Output of a DFT surrogate for materials that may not exist.

[ML-r2SCAN+rVV10] hexagonal MoTe₂(0001) with a ZnPdF₆(011̄2) overlayer (remark: this method failed a lab check): interface separation energy = 0.44 J/m^2
[ML-r2SCAN+rVV10] Ag₂ZnSnS₄(001) with a LaGa₂(101̄2) overlayer (remark: this method failed a lab check): interface separation energy = 2.17 J/m^2
[ML-r2SCAN+rVV10] FePt(001) with an In(110) overlayer (remark: this method failed a lab check): interface separation energy = 2.89 J/m^2
[ML-r2SCAN+rVV10] Ca₂Ga₂O₅(110) with a ZnSnAs₂(101) overlayer (remark: this method failed a lab check): interface separation energy = 1.02 J/m^2
[ML-r2SCAN+rVV10] LiCl(100) with an Ag(110) overlayer (remark: this method failed a lab check): interface separation energy = 0.39 J/m^2
[ML-r2SCAN+rVV10] Pnma Sr2Sn(100) on Pnnm OsAs2(010) (remark: this method failed a lab check): interface separation energy = 1.43 J/m^2
[ML-r2SCAN+rVV10] P63mc BeO(11-20) on Im-3m Nb(100), fit 4 (remark: this method failed a lab check): interface separation energy = 1.48 J/m^2
[ML-r2SCAN+rVV10] Fm-3m Al(110) on I4/mmm Ba2ZrO4(001) (remark: this method failed a lab check): interface separation energy = 1.13 J/m^2